Q: What does ML-DFT-r2SCAN give for Ca2Zr12Zn5Pd3Rh3 in Pc?
A: The ω_p is 1.90 eV.